ML estimates for real and hypothetical materials.

With ML-r2SCAN+rVV10 shifted to the HSE06 gap, we obtain for Pd(IO3)2 (palladium iodate) (space group Pbca, no. 61) an Abbe number of 16.
With ML-r2SCAN+rVV10 shifted to the HSE06 gap, we obtain for SnZn2As2I2 (space group P-4m2, no. 115) an Abbe number of 8.